A machine-learned model estimated all of the following values to approximate the stated functional; they are not calculations or measurements. Some random noise has been added.

Here the segregation energy for the Mg_Si substitutional defect at the Lu/SiGe(110) interface (remark: an idealized interface) is given by surrogate r2SCAN as -1.8 eV.
The binding energy E_b (neutral defects, positive means attraction) obtained with surrogate HSE06 for a pair made of a substitutional Cd impurity and a substitutional Ni impurity in Ge (germanium) is 0.6 eV.
For the (Bi_O + Alᵢ) complex in ceria (CeO₂) (Fm3̄m), the surrogate HSE06 pair binding energy (neutral pair from neutral constituents, energy released on pairing) is 2.0 eV.
Applied to the complex formed when an extra Cr atom between lattice sites joins the dopant-decorated vacancy As2V in diamond cubic Si, surrogate HSE06 gives the sequential binding energy (energy with which the preformed neutral cluster holds one further neutral interstitial) as 2.4 eV.
Applied to CuPd(110) on rock salt-structured VN(001) with a sheet density of 1.3e15 B atoms per cm² trapped beneath the film (remark: not checked against measurements), surrogate r2SCAN gives the relaxed work of separation as 1.6 J/m2.
